melt-quenched amorphous Sn0.69Ge0.28Ga0.03O1.98 | ML-r2SCAN with HSE06's shift (remark: a learned potential made the glass; this method failed a lab check) | predicted optical gap E_opt from Tauc extrapolation 2.50 eV
melt-quenched amorphous Si0.41Te0.3Se0.29 | ML-r2SCAN with HSE06's shift (remark: a learned potential made the glass; this method failed a lab check) | predicted optical gap E_opt from Tauc extrapolation 1.65 eV
Ba2CaC6O6N6 [R-3, No. 148], paired Ba-on-Ca and Ca-on-Ba antisites, charge: 0 | ML-r2SCAN meta-GGA | swap energy ΔE_swap for two nearby atoms 1.52 eV
TlAuSe [Cmcm], (221) surface, from the bulk band edges | ML-HSE06 hybrid DFT | E_vac − E_VBM 5.07 eV